Task: estimate the ML-r2SCAN+rVV10 result for Cu$_3$Au(111) on top of rock salt-structured VN(001) (remark: this method failed a lab check).
Answer: interfacial cleavage energy 1.69 J/m²